# Machine-learning estimates for possibly hypothetical materials (not first-principles results)

an ML model of a learned potential run on glassy 58.6SiO2–36.6TiO2–4.7Ta2O5 (mol%) finished: mass density = 3.13 g/cc
an ML model of a learned potential run on glassy Ge0.5Mg0.36Ti0.14O0.98N0.44 finished: mass density = 3.74 g/cc
an ML model of a learned potential run on glassy 91.7SiO2–4.2Al2O3–4.2SrO (mol%) finished: mass density = 2.30 g/cc
an ML model of a learned potential run on glassy 42.4Al2O3–40GeO2–17.6Sc2O3 (mol%) finished: mass density = 3.39 g/cc
an ML model of a learned potential run on glassy Ge25S50Se25 finished: mass density = 2.84 g/cc
an ML model of a learned potential run on amorphous Si81La14Al5 oxide finished: mass density = 2.78 g/cc
an ML model of a learned potential run on glassy 73.1SiO2–19.8La2O3–7.2TiO2 (mol%) finished: mass density = 3.76 g/cc
an ML model of a learned potential run on glassy Sb15S71Ga14 finished: mass density = 3.29 g/cc
an ML model of a learned potential run on glassy 46.8La2O3–25.2Al2O3–19.8SiO2–8.1Ta2O5 (mol%) finished: mass density = 5.36 g/cc
an ML model of a learned potential run on glassy Ge36As19Se45 finished: mass density = 4.52 g/cc
an ML model of a learned potential run on glassy As46Si18Se36 finished: mass density = 3.76 g/cc
an ML model of a learned potential run on glassy 67TiO2–28.3SiO2–4.7Sc2O3 (mol%) finished: mass density = 3.59 g/cc
an ML model of a learned potential run on amorphous Ta47Si45Sr8 oxynitride with 40% N finished: mass density = 5.52 g/cc
an ML model of a learned potential run on amorphous Si22As16Te24Sb38 finished: mass density = 5.14 g/cc
an ML model of a learned potential run on glassy Ge33Se49Te18 finished: mass density = 4.41 g/cc
an ML model of a learned potential run on glassy 26.8La2O3–18.1Y2O3–33.3SiO2–21.7SrO (mol%) finished: mass density = 4.97 g/cc
an ML model of a learned potential run on glassy As60S40 finished: mass density = 3.47 g/cc
an ML model of a learned potential run on glassy Si0.73Sc0.27O1.38N0.324 finished: mass density = 2.75 g/cc
an ML model of a learned potential run on glassy Ge0.82Y0.18O1.716N0.129 finished: mass density = 3.88 g/cc
an ML model of a learned potential run on glassy 40.2La2O3–30.8Al2O3–15.4SiO2–13.7TiO2 (mol%) finished: mass density = 4.73 g/cc
an ML model of a learned potential run on glassy Ge52Te42Se6 finished: mass density = 5.29 g/cc
an ML model of a learned potential run on amorphous Ni53Al44Sc3 oxynitride with 37% N finished: mass density = 3.65 g/cc
an ML model of a learned potential run on glassy Sb12Ge9As33S46 finished: mass density = 3.58 g/cc
an ML model of a learned potential run on glassy Ge34Sb32Te34 finished: mass density = 5.67 g/cc
an ML model of a learned potential run on amorphous Ga50Sb32Se18 finished: mass density = 5.15 g/cc
an ML model of a learned potential run on glassy Si0.65Sc0.35O1.05N0.517 finished: mass density = 3.01 g/cc
an ML model of a learned potential run on glassy Ga22Te78 finished: mass density = 5.44 g/cc
an ML model of a learned potential run on glassy As20Sb15S65 finished: mass density = 3.30 g/cc
an ML model of a learned potential run on glassy Ge27As20Si53 finished: mass density = 4.16 g/cc
an ML model of a learned potential run on glassy Sb23As11S66 finished: mass density = 3.54 g/cc
an ML model of a learned potential run on amorphous As5Sb14S75Te6 finished: mass density = 3.17 g/cc
an ML model of a learned potential run on glassy Si0.51Al0.49O1.212N0.362 finished: mass density = 2.71 g/cc